Estimates for ideal, clean interfaces

* Im-3m Ir3Ge7(100) on top of I4/mcm SrS2(112): estimated r2SCAN+rVV10 (remark: this method failed a lab check: work of separation) interface separation energy 1.05 J/m2